{"formula": "Sc2Cr2Ag", "sg": "I4/mmm, tetragonal", "xc": "ML-r2SCAN meta-GGA", "real part of the dielectric constant at a wavelength of 633 nm": 0.6}